{"compound": "fcc Cu (111) on orthorhombic HfGeTe₄ (010), fit 2", "method": "ML-r2SCAN+rVV10", "remark": "this method failed a lab check", "work of separation [J/m²]": 0.94}
{"compound": "Al₃O₅", "space_group": "Immm", "system": "neutral v_O, O-rich growth conditions", "method": "ML-r2SCAN+rVV10", "formation energy [eV]": 0.69}
{"compound": "VPu₂Na₃Se₆", "space_group": "C2/m", "method": "ML-r2SCAN", "plasma frequency [eV]": 0.33}
{"compound": "interface between LaTi and a-Al₂O₃", "method": "ML-r2SCAN", "remark": "a learned potential made the glass; this method failed a lab check", "effective work function [eV]": 3.36}